# ML estimates

Q: What does ML-r2SCAN+rVV10 shifted to the HSE06 gap give for monoclinic LiBiSnS<sub>4</sub> (P2<sub>1</sub>)?
A: The refractive index in the long-wavelength limit is 2.7.

Task: estimate the ML-r2SCAN+rVV10 shifted to the HSE06 gap result for monoclinic Cs<sub>2</sub>BaF<sub>4</sub> (C2/m).
Answer: refractive index in the long-wavelength limit 1.49